crystal; symmetry; theory; result
AgCrSeS; I212121; ML-r²SCAN; electronic permittivity by r2SCAN 9.9
AgBiP2O7; P2_1/c; ML-r²SCAN; estimated band gap 3.74 eV